Output of a DFT surrogate for possibly hypothetical materials (not calculations)

With ML-r²SCAN, we obtain for ZrCuYB metallic glass (atomic ratio Zr:Cu:Y:B = 37:37:14:12) (remark: a learned potential made the glass) a ρ of 6.5 g/cc. With ML-r²SCAN, we obtain for FeZr metallic glass (atomic ratio Fe:Zr = 53:47) (remark: a learned potential made the glass) a ρ of 7.1 g/cc. Calculations on amorphous Ta75Hf22Al3 oxide with ML-r2SCAN+rVV10 (remark: a learned potential made the glass) yield a ρ of 7.8 g/cc. With ML-r2SCAN+rVV10, we obtain for amorphous Ge67Al33 oxide (remark: a learned potential made the glass) a ρ of 3.7 g/cc.